LaAl$_{x}$Lu$_{1-x}$O$_{3}$ (x = 0.75)/NaNbO$_{3}$ interface, coherently strained to (001)-oriented NaNb$_{0.75}$Sb$_{0.25}$O$_{3}$; an ML model of a dielectric-dependent hybrid + SOC (remark: this method failed a lab check); conduction band offset (NaNbO$_{3}$ relative to LaAl$_{0.75}$Lu$_{0.25}$O$_{3}$) -2.86 eV
AlGaAs$_{2}$(110) covered by ZrGa; ML-r2SCAN with HSE06 band edges (remark: this method failed a lab check); Schottky barrier to the conduction band 0.74 eV
EuSc3GaAs2O9 (R32, rhombohedral); ML-HSE06 hybrid DFT; predicted bandgap 1.66 eV
ZnSe(001) covered by NbO; ML-r2SCAN with HSE06 band edges (remark: this method failed a lab check); Schottky barrier to the conduction band 1.25 eV
In$_{x}$Al$_{1-x}$Sb (x = 0.5625)/Hg$_{x}$Mg$_{1-x}$Se (x = 0.0625) interface, coherently strained to (001)-oriented In$_{0.9375}$Ga$_{0.0625}$P; ML-HSE06 + SOC (remark: this method failed a lab check); conduction band offset (Hg$_{0.0625}$Mg$_{0.9375}$Se relative to In$_{0.5625}$Al$_{0.4375}$Sb) -0.10 eV
U(BH4)4 (Cmcm), (130) surface; ML-r2SCAN+rVV10; ionisation energy 5.41 eV
CsC$_{6}$O$_{3}$NH$_{4}$ (P2$_{1}$/c); ML-r2SCANh; formation energy -0.49 eV per atom
strontium scandium indium antimonide (Sr$_{3}$ScInSb$_{4}$) (Pmn2$_{1}$); ML-r2SCAN+rVV10; direction-averaged phonon thermal conductivity of the isotopically pure crystal at room temperature from the Boltzmann transport equation with r2SCAN 1.46 W m⁻¹ K⁻¹